Machine-learning estimates, not calculations

Formula	Method	Remark	Interface separation energy [J/m2]
hexagonal La(0001) on a RbLaS2(0001) substrate	ML-predicted r2SCAN+rVV10	this method failed a lab check: work of separation	0.19